A fitted model's guesses for materials that may not exist:

Compound; Space group; Case; Theory; Remark; Result
In(001)/ML PbI2 contact; -; -; ML-r²SCAN+rVV10 with HSE06 band edges; this method failed a lab check; n-type Schottky barrier -0.20 eV
SrHfO3; I4/mcm; interstitial H; an ML model of the study of a defect (r²SCAN, against HSE06's band edges); further charges may be stable; energy of formation of the defect with the Fermi energy at the gap centre, in the growth limit that favours it 1.20 eV
film of AlAs(110) on BaTe(100); -; -; ML-r²SCAN+rVV10; this method failed a lab check; work of separation 0.35 J/m2
Na2Pd(TaS4)2; P-1; -; ML-r2SCAN meta-GGA; -; effective mass of holes 1.60 m₀
Hf2Sc3B2Rh12; Cmme; -; ML-r2SCAN meta-GGA; -; bulk resistivity at room temperature 23.2 μΩ-cm
AsSbTe glass (atomic ratio As:Sb:Te = 14:18:68); -; -; ML-r²SCAN+rVV10; a learned potential made the glass; formation energy per atom 0.07 eV per atom
Sr4Hf3RuO12; P-1; -; ML-r2SCAN meta-GGA; -; formation energy from the elements -3.23 eV per atom
CuCd7Zn24Te31S; R3m; -; ML-HSEsol; -; predicted band gap Eg 0.20 eV
NaAuIn2; Cmcm; neutral Au vacancy, Au-rich chemical potentials; ML-r2SCAN meta-GGA; -; formation energy 1.31 eV
film of AlGaN2(100) [wurtzite (11-20)] on SrGd2O4(001); -; -; ML-r²SCAN+rVV10; this method failed a lab check; work of separation 2.10 J/m2
Li3TeSe3Br; R3m; -; ML-r²SCAN+rVV10; -; formation energy from the elements -0.94 eV per atom
NaBi3O4Cl2; Amm2; neutral Na vacancy, Na-rich; ML-r2SCAN meta-GGA; -; formation energy 4.49 eV
Ta21.8Sr5.7Si4.1O68.4 glass; -; -; ML-r2SCAN meta-GGA; a learned potential made the glass; formation energy per atom -3.02 eV per atom
K2BaDy2Pt2S7; P1; -; ML-r²SCAN+rVV10; -; isotope-pure κph at T = 300 K, averaged over directions (BTE, r2SCAN) 1.23 W/m-K
(011) W3P surface; Cmcm; -; ML-r2SCAN meta-GGA; -; work function φ 4.61 eV
Si29.1Al3.5Zn2.1O65.4 glass; -; -; ML-r²SCAN with HSE06's shift; "a learned potential made the glass; this method failed a lab check"; predicted optical band gap Eg from the Tauc plot 6.33 eV
HgZnSe (18.75% Hg)/InAlAs (87.5% In) heterojunction on a (001) GaAs substrate; -; -; ML-HSE06+SOC; this method failed a lab check; CBO (In0.875Al0.125As relative to Hg0.1875Zn0.8125Se) -0.19 eV
film of KLaS2(10-14) on BiI3(01-12); -; -; ML-r²SCAN+rVV10; this method failed a lab check; work of separation 0.42 J/m2
GePN3; P21; -; ML-r2SCAN meta-GGA; -; electronic contribution to the dielectric constant 4.26
Cd3AlV16O36; P1; -; ML-HSE06 hybrid DFT; -; predicted band gap Eg 1.94 eV
Ir3Te4Se2; C2/m; -; ML-r2SCAN meta-GGA; -; ħω_p 1.82 eV
Cu(Sr) alloy at 550 K; -; -; ML-r2SCAN meta-GGA; -; Gibbs energy of GB segregation -1.97 eV
HfTe glass (atomic ratio Hf:Te = 33:67); -; -; ML-r²SCAN with HSE06's shift; "a learned potential made the glass; this method failed a lab check"; predicted optical band gap Eg from the Tauc plot 1.48 eV
PrSF(001)/YF3(101) heterojunction; -; -; ML-r²SCAN+rVV10 with HSE06 band edges; 4f levels left out; VBO (PrSF relative to YF3) 4.39 eV
(104) GeO2 surface; P21/c; -; ML-r2SCAN meta-GGA; -; IP 8.21 eV
Mg in Cu at 600 K; -; -; ML-r2SCAN meta-GGA; -; Gibbs energy of GB segregation -0.46 eV
Fr2Rb18In3NiP11; P63; -; ML-r2SCAN meta-GGA; -; predicted band gap Eg 0.48 eV
Zn3SeS2; Cc; Zn vacancy, at the chemical potential limit most favorable to the defect; ML-r²SCAN with HSE06 band edges; further charges may be stable; formation energy (EF = Eg/2) 1.24 eV
DyLuFe2Tc2; P4mm; -; ML-r2SCAN meta-GGA; -; shear modulus 41.4 GPa
GeSeS; P21/c; -; ML-vdW-DF3-opt2; -; predicted band gap Eg 1.50 eV
Nb4Sn4GeW2O20; Cc; -; ML-r2SCAN meta-GGA; -; electron effective mass m* 2.8 m₀
interface between Sr3Al and ZrO2; -; -; ML-r2SCAN meta-GGA; a learned potential made the glass; unrelaxed work of separation 3.03 J/m2